Li2Pt3 (Cmcm) was studied in ML-r²SCAN, where its highest phonon frequency equals 394 cm-1.